Machine-learned estimates follow: all values approximate what the named method would give, and none is a calculation or measurement. Some random noise has been added.

For the association energy (isolated defects minus complex) for neutral defects of the Li_Si–Ta_Si pair in Si, surrogate HSE06 yields 3.22 eV.
For the pair binding energy for neutral pair from neutral constituents (positive means attraction) of Nb on Si's site next to Te on Si's site in diamond cubic Si (Fd-3m), surrogate HSE06 yields 1.72 eV.
Surrogate HSE06 puts the binding energy (positive if they attract) (between neutral defects) for Hf on Ge's site next to interstitial Fe in zinc-blende SiGe (F-43m, an ordered alloy) at 1.6 eV.
Q: What is the surrogate HSE06 binding energy of the complex (neutral defects, positive if bound) for interstitial F next to interstitial Zn in diamond cubic Si (Fd-3m)? A: 0.6 eV.
Surrogate HSE06 | a vacancy–Al defect pair (Va(S)–Al(W)) in tungstenite (WS₂) (P6₃/mmc, hexagonal) | E_b for neutral defects (isolated defects minus complex) | 1.0 eV
Modelling a single Nb interstitial attached to a complex of one vacancy and one Bi on adjoining lattice sites in Ge (germanium) with surrogate HSE06, one finds that the interstitial detachment energy (cost of moving the added interstitial far from the cluster, all species neutral) is 2.7 eV.
The interface segregation energy (referenced to the dopant inside the semiconductor, negative if the best interface site attracts it) that surrogate r2SCAN assigns to substitutional Si at the interface that Ge(111) forms with HfC (remark: an idealized interface) is 0.1 eV.
For a system consisting of an iron–carbon defect pair (Fe_Si–Cᵢ) in diamond cubic Si (#227), the surrogate HSE06 binding energy (positive if they attract) (between neutral defects) is 2.08 eV.
With exchange and correlation described by surrogate HSE06, the pair dissociation energy (energy needed to split the neutral pair into isolated neutral defects) for a single Au adatom directly beside an extra Ru atom on the monolayer in ML WSe2 is 1.8 eV.
If surrogate r2SCAN is used for an interface between Zn and Si(100) containing the Al_Si substitutional defect (remark: an idealized interface), the resulting segregation energy per atom (most stable interface position minus a position inside the semiconductor) is about -1.1 eV.
When a single Ti interstitial at the interface of Si(111) with an overlayer of Y3Ge5 (remark: an idealized interface) is treated with surrogate r2SCAN, the minimum segregation energy (interface minus semiconductor interior, at the most favourable site) is -0.4 eV.
Surrogate r2SCAN segregation energy per dopant atom for the La3In/Si(100) interface with Sb on the Si sublattice (remark: an idealized interface): -0.9 eV.
In the surrogate HSE06 description of the vanadium interstitial neighboring the Na interstitial in α-quartz GeO2 (#152), the E_bind (energy cost of separating the pair) for neutral pair from neutral constituents is about 0.68 eV.
For a $\mathrm{Zr_{Ge}}$-$\mathrm{Al_{Ge}}$ pair in Ge, the binding energy of the complex (energy cost of separating the pair) for neutral pair from neutral constituents at the surrogate HSE06 level of theory is 0.1 eV.
The short answer is that the surrogate r2SCAN interfacial work of separation (both surfaces relaxed, impurity retained by the one that binds it more strongly) for the Zn(0001)/β-NaFeO2-structured LiGaO2(100) junction incorporating H at 10.6 atoms per nm² (remark: not checked against measurements) is 0.2 J/m2.
The predicted binding energy for neutral defects (energy cost of separating the pair) for a complex of Ag replacing Ge and Fe replacing Si (AgGe–FeSi) in zinc-blende SiGe (ordered mixed crystal), using surrogate HSE06, is about -0.06 eV.
Surrogate r2SCAN puts the minimum segregation energy (interface minus semiconductor interior, at the most favourable site) for the Ta5Si3/Ge(100) heterointerface hosting substitutional N on the Ge site (remark: an idealized interface) at -3.54 eV.
For the interface segregation energy (referenced to the dopant inside the semiconductor, negative if the best interface site attracts it) for ScRh (relaxed from COD 2310892) on SiGe(110) with Zr at an interstitial site at the interface (remark: an idealized interface), the surrogate r2SCAN value is -1.84 eV.
